Estimated by a model fitted to DFT

Formula & Case & Method & Remark & Transition level above valence band (0/-1) [eV] \\
\hline
monoclinic Ga2O3 & indium–fluorine complex (In(Ga)–F(i)) & ML-HSE06 hybrid DFT & shallow levels aren't counted & 1.27 \\